Surrogate-model predictions

| formula | theory | remark | interfacial work of separation [J m-2] |
|---|---|---|---|
| Fm-3m VN(100) on R-3m PdCoO2(0001) | surrogate r²SCAN+rVV10 | - | 3.18 |
| LaH₂(111) with a RhSi(111) overlayer | surrogate r²SCAN+rVV10 | - | 3.1 |
| RuAl(110) on N-ended Ti3AlN(001) (antiperovskite structure) | surrogate r²SCAN+rVV10 | this method has passed no lab check, and failed one on pairs that react | 3.78 |
| Co₂MnSi(110) with a HfRu(110) overlayer | surrogate r²SCAN+rVV10 | - | 4.43 |
| Ag(111) with a Hf₂Ge(211) overlayer | surrogate r²SCAN+rVV10 | - | 2.46 |
| TaSb₂(201̄) with an Er(0001) overlayer | surrogate r²SCAN+rVV10 | - | 2.59 |
| R-3m HgIn(01-12) on R-3m BaTiF6(11-20) | surrogate r²SCAN+rVV10 | this method failed a lab check: work of separation | 0.32 |
| Al₂TiO₅(010) with a Ta₅Si₃(110) overlayer | surrogate r²SCAN+rVV10 | this method failed a lab check: work of separation | 1.79 |
| P6/mmm MgB2(0001) on P63/mmc Zr(0001) | surrogate r²SCAN+rVV10 | - | 7.02 |
| Pm-3m NbIr3(100) on Fd-3m TiW(100) [bcc (100)] | surrogate r²SCAN+rVV10 | - | 5.44 |
| I41/amd Mo2N(101) on Fd-3m Ti2C(100) | surrogate r²SCAN+rVV10 | - | 4.28 |
| R-3m Ba2NF(10-14) on P63mc BeO(10-10) | surrogate r²SCAN+rVV10 | - | 0.54 |